1L Bi2Se3 on an Ag(110) electrode by ML-r²SCAN+rVV10 with HSE06 band edges (remark: this method failed a lab check) → n-type SBH -0.89 eV
La3AlGa2Co6O15 in P1, Mg on La's site by ML-r²SCAN with HSE06 band edges (remark: further charges may be stable) → acceptor level (1−/0) above E_v 0.89 eV
FeGa3Si2 in Pbcn by ML-DFT (r2SCAN) → mean linear CTE at room temperature 12.1 ppm/K
SiPd3Zn2 in P4/mmm by ML-DFT (r2SCAN) → ΔH_f -0.52 eV atom⁻¹
Ba2MgGe2O7 in P-421m, Al on Ge's site by ML-r²SCAN with HSE06 band edges (remark: further charges may be stable) → donor level (0/1+) above E_v 0.91 eV
NaCu3S8 in R-3, (10-17) surface by ML-r²SCAN+D4 → work function 4.99 eV
amorphous Y33.1Zr7.8O47.3N11.8 by ML-r²SCAN with HSE06's shift (remark: a learned potential made the glass; this method failed a lab check) → predicted Tauc gap energy E_T 3.57 eV
GaP0.875As0.125/Al0.8125Ga0.1875As0.3125P0.6875 interface grown on GaAs(001) by ML-HSE06 + spin-orbit coupling (remark: this method failed a lab check) → valence band lineup (GaAs0.125P0.875 measured from Al0.8125Ga0.1875As0.3125P0.6875) 0.44 eV